Estimates for ideal, clean interfaces

surrogate r2SCAN+rVV10 predicts that cubic Sc3InN (110) deposited on chalcopyrite silver gallium telluride (110) (remark: this method failed a lab check: work of separation) has a W_sep of 2.17 J m⁻².
surrogate r2SCAN+rVV10 gives Tl(0001) on NaTaO3(001) (orthorhombic perovskite structure) (remark: this method failed a lab check: a work of adhesion's change between two substrates) a W_sep of 0.44 J m⁻².
surrogate r2SCAN+rVV10 gives P42/mnm GeO2(110) on F-43m TiCoSb(110) a W_sep of 1.47 J m⁻².
surrogate r2SCAN+rVV10 gives fcc silver (110) deposited on grossite calcium dialuminate (110) (remark: this method failed a lab check: work of separation) a W_sep of 1.08 J m⁻².
surrogate r2SCAN+rVV10 gives cubic lithium bromide (100) deposited on monoclinic lanthanum tantalate (100) a W_sep of 0.83 J m⁻².
surrogate r2SCAN+rVV10 gives hexagonal tantalum diboride (10-12) deposited on cubic rubidium iodide (110) (remark: this method failed a lab check: work of separation) a W_sep of 0.71 J m⁻².
surrogate r2SCAN+rVV10 gives hexagonal tantalum diboride (10-11) deposited on orthorhombic BaPd (010) a W_sep of 1.47 J m⁻².
surrogate r2SCAN+rVV10 gives rhombohedral nickel(II) sulfide (11-20) deposited on WC-type molybdenum phosphide (10-11) a W_sep of 2.57 J m⁻².